Predictions of a model fitted to DFT for known or invented materials (not first-principles results).

Ru(0001) on ScPO4(100) (zircon structure) by ML-r²SCAN+rVV10 (remark: this method failed a lab check) -> separation work 0.92 J m⁻²